{"compound": "Ca2ZrO4", "space_group": "Pbam", "system": "Al on Zr's site, in the growth that favours it most", "method": "ML-r²SCAN with HSE06 band edges", "remark": "further charges may be stable", "formation energy with the Fermi level at midgap [eV]": 0.71}